| Compound | Space group | Case | Functional | Remark | Ionisation energy [eV] |
|---|---|---|---|---|---|
| (101̄4)-oriented Na₈SnO₆ surface | R3̄, rhombohedral | from the bulk band edges | ML-DFT-HSE06 | - | 4.4 |
| NaNi2IO6 | R3 | (10-17) surface, from the bulk band edges | ML-DFT-HSE06 | - | 7.3 |
| (100)-oriented K₂Ba₂TeO₆ surface | C2/c, monoclinic | from the bulk band edges | ML-DFT-r2SCAN | - | 3.3 |
| (101)-oriented La₂Se₂S surface | Immm, orthorhombic | from the bulk band edges | ML-r²SCAN+rVV10 | - | 5.6 |
| Ra2Sn3O8 | C2/m | (110) surface, from the bulk band edges | ML-r²SCAN+U | - | 5.4 |
| (001)-oriented C₅H₉NO₅Rh surface | P1̄, triclinic | from the bulk band edges | ML-DFT-HSE06 | - | 5.8 |
| (113̄)-oriented Li₃Zn₂SbO₆ surface | C2/m, monoclinic | from the bulk band edges | ML-DFT-r2SCAN | - | 6.3 |
| (211)-oriented Ba₃BiB₂N₃ surface | Pm3̄m, cubic | from the bulk band edges | ML-DFT-r2SCAN | - | 2.5 |
| AuSeF | P21/m | (20-1) surface, from the bulk band edges | ML-DFT-r2SCAN | - | 6.5 |
| (101)-oriented Zn₃MgS₄ surface | I4̄2m, tetragonal | from the bulk band edges | ML-DFT-HSE06 | - | 7.0 |
| (011̄8)-oriented Mg₃AlZn₈Cr₃Te₉Se₈ surface | R3̄m, rhombohedral | from the bulk band edges | ML-DFT-HSE06 | - | 5.4 |
| AgPO3 | C2/m | (11-2) surface, from the bulk band edges | ML-r²SCAN+rVV10 | - | 6.8 |
| Bi2SeO6 | Cmce | (311) surface, from the bulk band edges | ML-DFT-HSE06 | - | 7.6 |
| Nd2O2Te | I4/mmm | (103) surface, from the bulk band edges | ML-DFT-r2SCAN | 4f levels left out | 4.3 |
| Tl2Mn(SeO4)2·6H2O | P21/c | (10-2) surface, from the bulk band edges | ML-r²SCAN+U | - | 5.7 |
| K5Ca5Pu2Np2O21 | R3 | (01-12) surface, from the bulk band edges | ML-DFT-HSE06 | - | 5.1 |
| Al₂(Tl₃O₇)(OH) | Pnma, orthorhombic | (001) facet, from the bulk band edges | ML-DFT-HSE06 | - | 7.5 |
| (101̄)-oriented Al(SO₄)F surface | C2/c, monoclinic | from the bulk band edges | ML-DFT-HSE06 | - | 10.5 |
| (301)-oriented K₂SiAs₂ surface | Ibam, orthorhombic | from the bulk band edges | ML-r²SCAN+rVV10 | - | 2.7 |
| ZrGeTe3Se | Cmc21 | (010) surface, from the bulk band edges | ML-DFT-HSE06 | - | 4.9 |
| BeHgSi2P4 | P-6c2 | (30-32) surface, from the bulk band edges | ML-DFT-r2SCAN | - | 5.4 |
| (103)-oriented Sr₂VMoO₆ surface | I4/mmm, tetragonal | from the bulk band edges | ML-DFT-HSE06 | - | 4.6 |
| (201̄)-oriented LaYGa₂O₆ surface | C2, monoclinic | from the bulk band edges | ML-DFT-r2SCAN | - | 6.7 |
| (112)-oriented InCrO₄ surface | Cmcm, orthorhombic | from the bulk band edges | ML-DFT-HSE06 | - | 7.4 |